Properties predicted by machine learning for materials that may not exist:

ML-HSE06 with spin–orbit coupling predicts that the interface of InₓGa₁₋ₓP (x = 0.5) with InₓAl₁₋ₓAs (x = 0.8125) on a (001) InP substrate (remark: this method failed a lab check) has a conduction band offset E_c(In₀.₈₁₂₅Al₀.₁₈₇₅As) − E_c(In₀.₅Ga₀.₅P) of -0.39 eV. ML-HSE06 with spin–orbit coupling gives the interface of AlP with AlₓGa₁₋ₓP (x = 0.25) on a (001) AlAs₀.₄₃₇₅P₀.₅₆₂₅ substrate (remark: this method failed a lab check) a conduction band offset E_c(Al₀.₂₅Ga₀.₇₅P) − E_c(AlP) of 0.35 eV.